Estimates, from a fitted model

# ML-estimated melting point T_m [K]; ML-estimated volume modulus [GPa]; ML-estimated atomic volume [Å³]; ML-estimated Young modulus [gigapascals]
ZnBa2SbN: 1300 41.0 28.6 54
In9Pd8Er26: 1400 67 25.2 80
ZnNb2Lu2O9: 1800 158 12.01 180
NaAs2: 810 25.6 25.2 32
Ce3Sn5: 1500 61 27.9 80
tetragonal Fe8In9Y26 (P4/mbm): 1200 61 26.0 80
AlH9C3: 300 8.4 10.14 15
Er0.05Pr0.95NiGe: 1500 99 20.0 100